Output of a DFT surrogate for real and hypothetical materials (not simulated directly):

Compound	Space group	Functional	ε_inf
K3YSc2Se6	C2/m	ML-HSE06 hybrid DFT	5.27
MnBa3Te4	I-42m	ML-PBEsol+U, on the structure from r²SCAN	6.02